Properties predicted by machine learning

When TlNbB2O6 in Pmn21, No. 31 is calculated with ML-DFT-r2SCAN, the static dielectric constant is 17.4. We ran ML-PBE0 on Na2CaHf(PO4)2(SO4) in Cc and found that its static dielectric constant is 8.9. When Mn2ZrTeO8 in C2/c, No. 15 is calculated with ML-r2SCAN+U and HSE06, the static dielectric constant is 18.6. When BiCrO3 in R-3c is calculated with ML-DFT-r2SCAN, the static dielectric constant is 72. When SrBi2Nb2O9 in Cmc21, No. 36 is calculated with ML-r2SCAN and r2SCAN+rVV10, the static dielectric constant is 72. When Zn2HfSnN4 in I-4, No. 82 is calculated with ML-DFT-r2SCAN, the static dielectric constant is 12.0. When GaCr2VO6 in R3, No. 146 is calculated with ML-r2SCAN+U, with HSE06's ε∞, the static dielectric constant is 13.3. When SnZn(PO4)2 in C2/m, No. 12 is calculated with ML-r2SCAN+U and HSE06, the static dielectric constant is 10.0.